Surrogate-model predictions

Im-3m Nb(110) on P63mc GaN(10-10) by surrogate r2SCAN+rVV10 (remark: this method failed a lab check: work of separation) -> separation work 3.17 J m⁻²
R-3m Ge4As2Te7(0001) on F-43m CdS(111)B by surrogate r2SCAN+rVV10 -> separation work 0.39 J m⁻²
bcc Mo (111)/α-Cr2O3 (0001) by surrogate r2SCAN+rVV10 (remark: this method failed a lab check: work of separation) -> separation work 2.97 J m⁻²
rutile IrO2 (100)/trigonal Ti6O (0001) by surrogate r2SCAN+rVV10 -> separation work 7.08 J m⁻²
orthorhombic YGe3 (010)/fcc Ag (111) by surrogate r2SCAN+rVV10 -> separation work 2 J m⁻²
orthorhombic CrB (111)/trigonal CaMg2Sb2 (0001) by surrogate r2SCAN+rVV10 (remark: this method failed a lab check: work of separation) -> separation work 1.49 J m⁻²
Pd-ended delafossite-type PdCoO2 (0001)–Rh (001) interface by surrogate r2SCAN+rVV10 (remark: this method has passed no lab check, and failed one on pairs that react) -> ideal work of separation (W_sep) 4.71 J m⁻²
hexagonal Mg (0001)/tetragonal RbN3 (100) by surrogate r2SCAN+rVV10 (remark: this method failed a lab check: work of separation) -> separation work 0.44 J m⁻²